Properties predicted by machine learning for possibly hypothetical materials

With ML-r2SCAN+rVV10, we obtain for the Mo₂C(101)/La(111) interface (remark: this method failed a lab check) a work of separation of 3.3 J/m².
With ML-r2SCAN+rVV10, we obtain for the SrMoO₄(001)/La(001) interface (remark: this method failed a lab check) a work of separation of 1.7 J/m².
Calculations on the MoSi₂(110)/Y(0001) interface with ML-r2SCAN+rVV10 (remark: this method failed a lab check) yield a work of separation of 3.3 J/m².
Calculations on the 4H-structured SiC(112̄0)/Tl(0001) interface with ML-r2SCAN+rVV10 (remark: this method failed a lab check) yield a work of separation of 1.2 J/m².
With ML-r2SCAN+rVV10, we obtain for the MoN(0001)/Hf(0001) interface (remark: this method failed a lab check) a work of separation of 5.6 J/m².
With ML-r2SCAN+rVV10, we obtain for the W₂C(101)/Pb(111) interface (remark: this method failed a lab check) a work of separation of 2.0 J/m².
Calculations on the K-terminated KMgF₃(001)/AgMg(110) interface with ML-r2SCAN+rVV10 (remark: this method failed a lab check) yield a work of separation of 0.3 J/m².
Calculations on the CdF₂(110)/Sn(100) interface with ML-r2SCAN+rVV10 (remark: this method failed a lab check) yield a work of separation of 0.7 J/m².
Calculations on the LaOCl(001)/Ag(001) interface with ML-r2SCAN+rVV10 (remark: this method failed a lab check) yield a work of separation of 0.4 J/m².
With ML-r2SCAN+rVV10, we obtain for CuZn(110) on W5Si3(101) (W5Si3 structure) (remark: this method failed a lab check) a work of separation of 3.2 J/m².
With ML-r2SCAN+rVV10, we obtain for Co(0001) on Nb-ended NbB2(0001) (aluminium diboride structure) (remark: this method failed a lab check) a work of separation of 5.2 J/m².
Calculations on Fe(110) on HfO2(−111) (baddeleyite structure) with ML-r2SCAN+rVV10 (remark: this method failed a lab check) yield a work of separation of 1.7 J/m².